Estimated by a model fitted to DFT

Q: What does surrogate r2SCAN+rVV10 give for ScNiBi(100) (F4̄3m) deposited on BaZrN₂(001) (P4/nmm)?
A: The work of separation is 1.62 J/m².

Task: estimate the surrogate r2SCAN+rVV10 result for potassium telluride (110) (Fm3̄m) deposited on lanthanum scandate (100) (Pnma).
Answer: work of separation 0.81 J/m²